Values estimated by a neural network:

According to ML-r2SCAN, Mg<sub>11</sub>As<sub>4</sub>Se<sub>5</sub> (space group C2/m, #12) has a hole effective mass m<sub>h</sub>* of 0.7 m_0.
At the ML-r2SCAN level, cubic HoCu7O12 (space group Im-3) shows a shear modulus G of 101 GPa.